Estimates for ideal, clean interfaces

Compound & Method & Interfacial work of separation [J m⁻²] \\
\hline
BP (110) deposited on K$_2$UO$_4$ (001) & ML-r2SCAN+rVV10 & 0.41 \\